Machine-learning estimates, not calculations

With ML-estimated r2SCAN+rVV10, we obtain for a Cmcm Zr<sub>3</sub>AlN(001)/Fm-3m TiN(100) stack a work of separation of 1.9 J/m².

With ML-estimated r2SCAN+rVV10, we obtain for Pm-3m PrB6(111) on Fm-3m RbH(100) (remark: this method failed a lab check: work of separation) a work of separation of 0.5 J/m².

With ML-estimated r2SCAN+rVV10, we obtain for a P6<sub>3</sub>/mcm Hf<sub>5</sub>Ge<sub>3</sub>(10-11)/Pnma NiGe(101) stack a work of separation of 3.3 J/m².

With ML-estimated r2SCAN+rVV10, we obtain for a Fm-3m TiN(100)/P-62m CaAgP(10-10) stack (remark: this method failed a lab check: work of separation) a work of separation of 1.1 J/m².